non-crystalline Sn0.57Ta0.26Hf0.17Ox
functional: ML-r2SCAN+rVV10
remark: a learned potential made the glass
ρ: 7.41 g/cc

ZrCu2Ge2 (C2/m), (111) facet
functional: ML-r²SCAN
surface energy σ: 1.11 J/m2

hexagonal BeO(11-20) on top of hexagonal TaSi2(10-11)
functional: ML-r2SCAN+rVV10
remark: this method failed a lab check
interfacial work of separation: 0.81 J/m2

LuZrN2 (R-3m), (10-14) facet
functional: ML-r²SCAN
energy of chlorine adsorption with the regularized-restored SCAN (r²SCAN) functional: -2.48 eV

Zn3Fe2SiS8 (P-4)
functional: ML-r²SCAN
high-frequency dielectric constant ε∞ (r2SCAN): 6.74

Ge14H18BrNOS (P21)
functional: ML-r2SCAN+rVV10
estimated E_gap: 2.31 eV

Ba3(BO3)As (P63/mmc), O_As
functional: ML-HSE06
remark: further charges may be stable
(+/0) charge transition level above the VBM: 1.34 eV

In7S10 (R32)
functional: ML-r2SCAN and r2SCAN+rVV10
low-frequency dielectric constant: 9.9